ML estimates for possibly hypothetical materials (not first-principles results):

- ZrCo3As (space group Pm-3m), (100) surface: ML-RPBE adsorption energy of O by RPBE -1.32 eV
- (10-10) SmHf2N surface (space group P63/mmc, #194): an ML model of the study of adsorption in HSE06 (starting from r²SCAN's structures) adsorption energy of N by HSE06 -2.83 eV